Estimated by a model fitted to DFT

With ML-HSE06, we obtain for interstitial Zn atoms with charge 0 in Ga2O3 [C2/m] (β-phase) a rate-limiting migration barrier of 0.47 eV. Calculations on the nearest-neighbour pair of the C-on-O substitution and a single Ti vacancy in anatase TiO2 with ML-estimated HSE06 (remark: shallow levels aren't counted) yield a E(+2/0) − E_VBM of 2.98 eV. With ML-HSE06, we obtain for La on Ce's site next to interstitial Fe in fluorite CeO2 (remark: shallow levels aren't counted) a transition level above valence band (+1/0) of 2.48 eV. Calculations on Mg occupying one Zn site next to one O atom in an interstitial position in InGaZnO4 [P2/m] (an ordered alloy) with ML-estimated HSE06 yield a binding energy (positive if they attract) (Fermi level at the valence band's top) of 0.29 eV. Calculations on substitutional S on the Si site and Si at a site normally held by Ge on neighbouring sites in zinc-blende SiGe (an ordered alloy) with ML-predicted HSE06 yield a binding energy (positive if they attract) (S_Si(0) + Si_Ge(0) → S_Si–Si_Ge(0)) of 0.83 eV. With ML-r2SCAN, we obtain for the Sb_Y-V_Y pair with charge -3 in YOF (rhombohedral) an energy barrier for diffusion (excluding formation) of 3.11 eV. Calculations on C substituting O and migrating via a O vacancy carrying total charge +2 in hexagonal La2O3 with ML-estimated r2SCAN yield an energy barrier for diffusion (excluding formation) of 0.98 eV. Calculations on the Mo_Al-P_Al complex in wurtzite AlN with ML-predicted HSE06 yield a binding energy (positive if they attract) (Mo_Al(0) + P_Al(+2) → Mo_Al–P_Al(+2)) of 0.35 eV. Calculations on vanadium diffusing interstitially in GaSb (gallium antimonide) (doubly positive) with surrogate hybrid DFT (HSE06) yield a migration barrier of 1.26 eV. With estimated HSE06, we obtain for P occupying one In site adjacent to the Al-on-In substitution in zinc-blende InP [F-43m] (remark: shallow levels aren't counted) a CBM-referenced depth of ε(+2/+1) of 0.43 eV. With surrogate HSE06, we obtain for Zr on the Hf sublattice paired with one Li atom in place of a host Hf atom at nearest-neighbour distance in monoclinic HfO2 a binding energy of the +1 complex of 0.01 eV. With ML-HSE06, we obtain for Sr on Si's site next to a vacancy of Hf in HfSiO4 [I41/amd] a binding energy (positive if they attract) (Sr_Si(-2) + v_Hf(-2) → Sr_Si–v_Hf(-4)) of 1.83 eV. With ML-predicted HSE06, we obtain for interstitial C next to interstitial Fe in α-Al2O3 a binding energy associated with C_i(-1) + Fe_i(0) → C_i–Fe_i(-1) of 1.74 eV. Calculations on the Cl interstitial adjacent to As substituting for Sn in rutile SnO2 with estimated HSE06 yield a binding energy, neutral complex from neutral partners of 1.43 eV. With ML-predicted HSE06, we obtain for C migration by the interstitial mechanism in ZnTe [F-43m] (zinc-blende, charge +2) a hopping barrier for long-range diffusion of 0.85 eV. Calculations on Mn in interstitial configuration with charge 0 in MgO [Fm-3m] (rock-salt) with ML-estimated r2SCAN yield a rate-limiting migration barrier of 0.25 eV. Calculations on the C_N-Sn_B pair in hexagonal BN with ML-predicted HSE06 (remark: shallow levels aren't counted) yield a transition level above valence band (0/-2) of 4.88 eV. With ML-predicted HSE06, we obtain for substitutional Hf on the Ga site paired with Sn occupying one Ga site at nearest-neighbour distance in wurtzite GaN [P63mc] a binding energy evaluated at the conduction band's bottom of -0.31 eV. Calculations on the first-neighbour pair formed by a single Cu interstitial and a single Be atom replacing Si in alpha-quartz SiO2 with estimated HSE06 yield a binding energy (positive if they attract) (Be_Si(0) + Cu_i(+1) → Be_Si–Cu_i(+1)) of 3.18 eV. With ML-predicted HSE06, we obtain for substitutional niobium on the copper sublattice next to silicon substituting for copper in Cu2O [Pn-3m] a binding energy (positive if they attract) (Nb_Cu(+1) + Si_Cu(0) → Nb_Cu–Si_Cu(+1)) of 0.79 eV. With ML-HSE06, we obtain for Cu occupying one B site paired with the Be-on-B substitution at nearest-neighbour distance in cubic BAs [F-43m] (remark: shallow levels aren't counted) a +1/0 thermodynamic level below the CBM of 1.78 eV. Calculations on W_Si with a neighbouring V_Si in fluorite-type NiSi2 with ML-estimated r2SCAN yield an energy barrier for diffusion (excluding formation) of 2 eV. Calculations on Ca on the Hf site next to W in place of one Hf atom in Hf0.5Zr0.5O2 in hafnia's polar orthorhombic form, with Hf and Zr in alternate (001) planes with surrogate HSE06 (remark: shallow levels aren't counted) yield a ε(-1/-2) above the valence band maximum of 3.85 eV. Calculations on a nearest-neighbor pair of potassium on the germanium site and boron replacing a germanium atom in rutile GeO2 with estimated HSE06 yield a fixed-charge binding energy (q = +1) of 2 eV.